Estimated by a model fitted to DFT

| Compound | Method | Remark | Interfacial work of separation [J/m^2] |
|---|---|---|---|
| trigonal SnS2(0001) on cubic Si(100) | ML-r2SCAN+rVV10 | - | 2.2 |
| orthorhombic Pd2B(010) on hexagonal Nb2GaC(0001) | ML-r2SCAN+rVV10 | - | 4.4 |
| ε-Cu15Si4(100) on tetragonal TaAs(001) | ML-r2SCAN+rVV10 | - | 4 |
| P63/mmc Pt2Si3(0001) on P63/mmc Pt2B(0001) | ML-r2SCAN+rVV10 | - | 3.4 |
| B2 ThTe(111) on face-centered cubic Th(100) | ML-r2SCAN+rVV10 | - | 1.7 |
| tetragonal Ti5Se4(100) on β-DyH2(111) | ML-r2SCAN+rVV10 | - | 1.1 |
| scheelite-structured CaWO4(001)/Co(0001) interface | ML-r2SCAN+rVV10 | this method failed a lab check: a work of adhesion's change between two substrates | 1 |
| Zn(0001) on LiF(110) (rock salt structure) | ML-r2SCAN+rVV10 | this method failed a lab check: a work of adhesion's change between two substrates | 0.5 |
| tetragonal Mo2N(100) on cubic LuMg(100) | ML-r2SCAN+rVV10 | - | 3 |
| Ru(0001) on V-ended V3Si(001) (A15 structure) | ML-r2SCAN+rVV10 | this method has passed no lab check, and failed one on pairs that react | 5.1 |
| trigonal Ta2C(01-11) on cubic LiCl(100) | ML-r2SCAN+rVV10 | this method failed a lab check: work of separation | 0.4 |
| hexagonal Nb2AlC(0001) on full-Heusler Co2FeAl(100) | ML-r2SCAN+rVV10 | - | 5 |
| tetragonal Nb5Te4(110) on half-Heusler TaRuSb(110) | ML-r2SCAN+rVV10 | this method failed a lab check: work of separation | 1.5 |
| orthorhombic CaAg(001) on cubic Fe3O4(111) | ML-r2SCAN+rVV10 | - | 2.1 |
| TiSi2(010) (Fddd) on cubic YZn(100) | ML-r2SCAN+rVV10 | - | 3.1 |
| calcite-structured MgCO3(10−14)/Ta(110) interface | ML-r2SCAN+rVV10 | this method failed a lab check: a work of adhesion's change between two substrates | 0.7 |
| orthorhombic Ta5B6(010) on tetragonal RbAlF4(001) | ML-r2SCAN+rVV10 | this method failed a lab check: work of separation | 0.3 |
| body-centered cubic Na(100) on cubic Ni3Ge(111) | ML-r2SCAN+rVV10 | - | 1.4 |
| Pm-3m Ti3AlN(110) on Cmce CoGe2(110) | ML-r2SCAN+rVV10 | - | 4.6 |
| Fm-3m ThSe(100) on Immm V3B4(110) | ML-r2SCAN+rVV10 | - | 2.6 |
| cubic Ca(111) on high-temperature hexagonal BaAl2O4(10-10) | ML-r2SCAN+rVV10 | this method failed a lab check: work of separation | 1.7 |
| Fm-3m LaSe(100) on R-3m Y2C(0001) | ML-r2SCAN+rVV10 | - | 1.2 |
| CrSi2-type TaGe2(0001) on tetragonal AuI(001) | ML-r2SCAN+rVV10 | this method failed a lab check: work of separation | 0.7 |
| I41/amd YSi2(001) on P-3m1 SrZn2P2(10-11) | ML-r2SCAN+rVV10 | this method failed a lab check: work of separation | 0.9 |
| Ta-terminated TaN(10−11) (tungsten carbide type)/Ti(0001) interface | ML-r2SCAN+rVV10 | this method has passed no lab check, and failed one on pairs that react | 4.6 |
| orthorhombic Fe3C(010) on MgCu2-type YNi2(111) | ML-r2SCAN+rVV10 | - | 3.6 |
| tetragonal Nb3Si2(100) on cubic RuAl(110) | ML-r2SCAN+rVV10 | - | 4.2 |
| face-centered cubic Au(111) on B2 YbIn(100) | ML-r2SCAN+rVV10 | - | 2.7 |
| tetragonal Pt3Ge(101) on hexagonal Sm(0001) | ML-r2SCAN+rVV10 | - | 3.9 |
| rhombohedral SrSn2As2(0001) on hexagonal BaAg5(10-10) | ML-r2SCAN+rVV10 | - | 0.9 |
| δ-TaNi3(001) on hexagonal LaGa2(0001) | ML-r2SCAN+rVV10 | - | 3.5 |
| Al(111) on Ti-ended Ti2GaC(0001) (211 MAX structure) | ML-r2SCAN+rVV10 | this method has passed no lab check, and failed one on pairs that react | 3.7 |